* YCu2ScTe4 in P-1: ML-r²SCAN+rVV10 static εr 19.8
* Fr3ZnBr5 in I4/mcm, #140: ML-r²SCAN and r²SCAN+rVV10 static εr 6.54
* KNaTa2O6 in R3m: ML-r²SCAN static εr 70
* K6TiSi6O17 in P21, #4: ML-r²SCAN static εr 6.8
* La3YV4O16 in C222: ML-r²SCAN static εr 12.4
* CaSrF6 in R-3, #148: ML-r²SCAN+U static εr 7.9
* SrHfN2 in Pnnm: ML-r²SCANh static εr 24.3
* Ca2Sc2O5 in Ima2, #46: ML-r²SCAN static εr 16.1
* Sr2Bi2GeO7 in P21: ML-r²SCAN static εr 14.4
* Sr2AgF8 in Immm, #71: ML-r²SCAN and HSE06 static εr 7.8
* Ba2CaPb3C3O9N3 in R3, #146: ML-HSE static εr 18.7
* Rb3PuO4(OH)2·3H2O in C2/c, #15: ML-r²SCAN static εr 7.2
* ScS3 in C2/m, #12: ML-r²SCAN static εr 9.6
* CaZnBr4 in Pnma, #62: ML-r²SCAN and r²SCAN+rVV10 static εr 6.17
* Be2AlO2N in Cmc21, #36: ML-r²SCAN static εr 7.7
* SrPdO3 in Cm: ML-PBEsol+U static εr 17.1
* V2Ge3Te3O17 in P21/m, #11: ML-r²SCAN static εr 14.7
* SnGeS3 in P1, #1: ML-r²SCAN and r²SCAN+rVV10 static εr 21.5
* K2CrN5·H2O in Pnma, #62: ML-r²SCAN+U and HSE06 static εr 6.52
* Ba2AuScO6 in Fm-3m, #225: ML-r²SCANh static εr 21.5
* Dy4N2O3 in C2/m, #12: ML-r²SCAN static εr 16.7
* GdMoO5 in P21/c: ML-r²SCAN static εr 10.4
* Ca2RuO4 in Fd-3m, #227: ML-PBEsol+U static εr 13.7
* YSF in Pnma, #62: ML-r²SCAN and r²SCAN+rVV10 static εr 12.5
* Li4BaP2 in R-3m, #166: ML-HSEsol static εr 16.5
* LuHfCu7Se7 in R-3, #148: ML-r²SCAN static εr 17.8
* SrSn4Te5 in I4, #79: ML-r²SCAN and r²SCAN+rVV10 static εr 150
* RbAcNb2O7 in P4/nmm, #129: ML-r²SCANh static εr 58.0
* Si4H2CN5O2 in Cm, #8: ML-r²SCAN and r²SCAN+rVV10 static εr 4.57
* Se2Zr3Pt2IrIn3 in I-4m2, #119: ML-HSEsol static εr 22.0
* Tb3DyCd2Te8 in Fd-3m, #227: ML-r²SCAN and r²SCAN+rVV10 static εr 14.2
* CaCu32Hg15O64 in I-4, #82: ML-r²SCAN+U, with HSE06's ε∞ static εr 18.3